Estimated by a model fitted to DFT

We ran ML-HSE06 on a complex of P at a site normally held by Hf and Si at a site normally held by Hf at nearest-neighbour separation in m-HfO2 (remark: shallow levels aren't counted) and found that its -4/-5 thermodynamic level (from VBM) is 5.52 eV.
We ran ML-predicted HSE06 on B on C's site next to F on C's site in 4H-SiC (space group P63mc) (remark: shallow levels aren't counted) and found that its +2/0 ionization level above the VBM is 1.41 eV.